Surrogate-model predictions

Calculations on rhombohedral Zr$_3$O(10$\bar{1}$1)/tetragonal iron palladium (101) with ML-predicted r2SCAN+rVV10 yield a work of separation W$_{sep}$ of 3.33 J m-2.